Machine-learning estimates, not calculations

Compound & Method & Remark & Interface separation energy [J/m^2] \\
\hline
cubic NbRh$_{3}$(110)/trigonal Si$_{3}$N$_{4}$(10$\bar{1}$0) junction & ML-r2SCAN+rVV10 & this method failed a lab check: work of separation & 3.7 \\
cubic V(110)/cubic Ba$_{3}$SnO(100) junction & ML-r2SCAN+rVV10 & - & 2 \\
rhombohedral KDyS$_{2}$(10$\bar{1}$4)/cubic Ar(111) junction & ML-r2SCAN+rVV10 & - & 0.1 \\
Pm-3m ScRh3(110) on Im-3m Nb(100) & ML-r2SCAN+rVV10 & - & 5.2 \\
orthorhombic Pd$_{3}$Te$_{2}$(110)/tetragonal MnF$_{2}$(110) junction & ML-r2SCAN+rVV10 & this method failed a lab check: work of separation & 0.5 \\
trigonal ThCu$_{2}$P$_{2}$(0001)/hexagonal MoSe$_{2}$(0001) junction & ML-r2SCAN+rVV10 & - & 0.6 \\
P63/mmc Mo2GaC(10-10) on Fm-3m Xe(110) & ML-r2SCAN+rVV10 & this method failed a lab check: work of separation & 0.2 \\
cubic Pt(100)/cubic Ac(110) junction & ML-r2SCAN+rVV10 & - & 4.1 \\